ML estimates for known or invented materials:

Q: What does ML-HSE06 give for the (110) SrMg<sub>3</sub>F<sub>8</sub> surface (No. 139) (from the bulk band edges)?
A: The ionization potential (IP) is 9.84 eV.

Q: What does ML-r2SCAN give for LaCa<sub>2</sub>SbO<sub>6</sub> (No. 12) (remark: without LO-TO splitting)?
A: The maximum zone-center phonon frequency (no LO-TO splitting) is 699 cm-1.

Task: estimate the ML-r2SCAN result for amorphous Co<sub>74</sub>Nb<sub>16</sub>W<sub>10</sub> alloy (remark: a learned potential made the glass).
Answer: mass per unit volume 10.31 g/cm^3

Task: estimate the ML-r2SCAN result for Nb<sub>12</sub>Sc<sub>4</sub>O<sub>19</sub> (No. 139).
Answer: formation energy -2.72 eV per atom